Estimated by a model fitted to DFT

{"formula": "c-In2O3", "case": "Ca_In-Cd_In complex", "xc": "estimated HSE06", "binding energy (positive if they attract) (Ca_In(0) + Cd_In(+1) → Ca_In–Cd_In(+1)) [eV]": 0.9}
{"formula": "bulk hexagonal BN", "case": "Hf substituting for B with Si on the B sublattice as its nearest neighbour", "xc": "ML-predicted HSE06", "energy released by the reaction Hf_B(0) + Si_B(-1) → Hf_B–Si_B(-1) [eV]": 1.48}
{"formula": "rock-salt MgO", "case": "1NN complex of the Be-on-Mg substitution with a single H interstitial", "xc": "ML-estimated HSE06", "reaction energy gain for Be_Mg(0) + H_i(-1) → Be_Mg–H_i(-1) [eV]": 1.57}
{"formula": "Hf0.5Zr0.5O2 in hafnia's polar orthorhombic form, with Hf and Zr in alternate (001) planes", "case": "Se on the O site paired with an extra, interstitial Mn atom", "xc": "ML-HSE06", "binding energy evaluated at the host's own trapped hole's level [eV]": -3.74}
{"formula": "quartz-type GeO2", "case": "single Ag atom replacing Ge next to Mg substituting for Ge", "xc": "surrogate HSE06", "binding energy associated with Ag_Ge(0) + Mg_Ge(0) → Ag_Ge–Mg_Ge(0) [eV]": 2.16}
{"formula": "zinc-blende GaSb", "sg": "F-43m", "case": "La replacing a Ga atom next to an extra, interstitial O atom", "xc": "estimated HSE06", "binding energy evaluated at the valence band's top [eV]": 0.27}
{"formula": "SiGe, ordered as zinc blende (the real alloy is random)", "case": "one Mg atom in place of a host Si atom immediately neighbouring the H_i defect", "xc": "ML-estimated HSE06", "binding energy at E_F = the conduction band's bottom [eV]": 0.06}
{"formula": "hexagonal La2O3", "case": "C on the O site next to Sn at a La site", "xc": "estimated HSE06", "binding energy for C_O(-1) + Sn_La(+1) → C_O–Sn_La(0) [eV]": 1.57}
{"formula": "α-quartz SiO2", "case": "nearest-neighbor pair of Ge at a Si site and substitutional Ag on the Si sublattice", "xc": "estimated HSE06", "E_B (neutral) [eV]": 0.28}
{"formula": "diamond cubic Si", "case": "Ge on Si's site next to interstitial Mn", "xc": "ML-predicted HSE06", "binding energy (positive if they attract) (Ge_Si(0) + Mn_i(+1) → Ge_Si–Mn_i(+1)) [eV]": 0.05}
{"formula": "HfO2", "sg": "Pca21", "case": "beryllium replacing a hafnium atom paired with a tantalum atom occupying a hafnium site", "xc": "estimated HSE06", "binding energy (attraction positive) for Be_Hf(-2) + Ta_Hf(-5) → Be_Hf–Ta_Hf(-7) [eV]": -1}
{"formula": "zinc-blende GaAs", "case": "nearest-neighbor pair of interstitial N and substitutional Li on the Ga sublattice", "xc": "ML-estimated HSE06", "energy gain upon Li_Ga(-1) + N_i(+1) → Li_Ga–N_i(0) [eV]": 1.27}
{"formula": "romarchite (SnO)", "case": "substitutional Y on the Sn site next to Sr occupying one Sn site", "xc": "ML-HSE06", "binding energy, neutral complex from neutral partners [eV]": -0.02}
{"formula": "alpha-BeO", "case": "single Hf atom replacing Be directly beside the O vacancy", "xc": "ML-estimated HSE06", "fixed-charge binding energy for Hf_Be(0) + v_O(-2) → Hf_Be–v_O(-2) [eV]": 6.17}
{"formula": "monoclinic ZrO2", "case": "Fe on Zr's site next to interstitial O", "xc": "ML-HSE06", "fixed-charge binding energy (q = -1) [eV]": 0.27}
{"formula": "bulk 2H-WS2", "case": "I_S-V_W pair", "xc": "surrogate HSE06", "complex binding energy with E_F at mid-gap [eV]": 1.91}
{"formula": "4H-SiC", "sg": "P63mc", "case": "nearest-neighbor pair of an extra, interstitial F atom and B in place of one Si atom", "xc": "estimated HSE06", "E_B (neutral) [eV]": 3.51}
{"formula": "diamond", "case": "B_C-Si_C pair", "xc": "estimated HSE06", "binding energy (positive if they attract) (B_C(-1) + Si_C(0) + 2 h⁺ → B_C–Si_C(+1)) [eV]": 0.58}
{"formula": "cubic Y2O3", "case": "Be replacing an Y atom paired with Sb on the Y site", "xc": "ML-HSE06", "pair binding energy (Be_Y(-1) + Sb_Y(+2) → Be_Y–Sb_Y(+1)) [eV]": 1.08}
{"formula": "wurtzite ZnO", "sg": "P63mc", "case": "F replacing an O atom paired with an extra, interstitial Fe atom", "xc": "estimated HSE06", "binding energy for E_F pinned at the conduction band's bottom [eV]": 0.04}
{"formula": "θ-Al2O3", "case": "first-neighbour pair formed by the As-on-O substitution and a vacancy on the Al sublattice", "xc": "ML-predicted HSE06", "binding energy of the complex formed via As_O(+3) + v_Al(+1) → As_O–v_Al(+4) [eV]": 7.78}
{"formula": "wurtzite AlN", "sg": "P63mc", "case": "Y_Al-Fe_i complex", "xc": "ML-HSE06", "binding energy (positive if they attract) (Y_Al(0) + Fe_i(0) + e⁻ → Y_Al–Fe_i(-1)) [eV]": 0.4}
{"formula": "zinc-blende BAs", "case": "complex of copper at a boron site and silicon replacing a boron atom", "xc": "surrogate HSE06", "binding energy with pair and constituents neutral [eV]": 1.91}
{"formula": "sinoite (Si2N2O)", "case": "Ga on Si's site next to interstitial H", "xc": "ML-predicted HSE06", "defect-pair binding energy for Ga_Si(-1) + H_i(+1) → Ga_Si–H_i(0) [eV]": 1.3}
{"formula": "bulk 2H-WSe2", "case": "1NN complex of substitutional Al on the W site with one Ta atom in place of a host W atom", "xc": "ML-estimated HSE06", "binding energy, neutral complex from neutral partners [eV]": 0.3}
{"formula": "monoclinic Ga2O3", "case": "nearest-neighbor pair of an extra, interstitial fluorine atom and a Zr_Ga substitution", "xc": "ML-predicted HSE06", "binding energy of the complex formed via Zr_Ga(+1) + F_i(0) → Zr_Ga–F_i(+1) [eV]": 0.45}
{"formula": "wurtzite GaN", "case": "hydrogen atom at an interstitial site beside selenium in place of one nitrogen atom", "xc": "estimated HSE06", "complex binding energy for total charge +2 [eV]": -0.51}
{"formula": "ceria (CeO2)", "case": "one Sb atom in place of a host Ce atom directly beside a vacancy on the O sublattice", "xc": "estimated HSE06", "binding energy associated with Sb_Ce(-1) + v_O(+1) → Sb_Ce–v_O(0) [eV]": 0.84}
{"formula": "zinc-blende InP", "sg": "F-43m", "case": "Be_In substitutional defect with Mn at a site normally held by In as its nearest neighbour", "xc": "ML-HSE06", "binding energy of the -2 complex [eV]": -0.29}
{"formula": "cuprite (Cu2O)", "case": "Cu on O's site next to interstitial Ni", "xc": "surrogate HSE06", "neutral complex dissociation energy [eV]": 0.96}
{"formula": "β-Si3N4", "sg": "P63/m", "case": "complex of hafnium substituting for silicon and a chromium interstitial", "xc": "ML-HSE06", "neutral complex dissociation energy [eV]": 0.84}
{"formula": "anatase TiO2", "case": "P on O's site next to a vacancy of O", "xc": "ML-predicted HSE06", "complex binding energy, P_O(-1) + v_O(+2) → P_O–v_O(+1) [eV]": 0.42}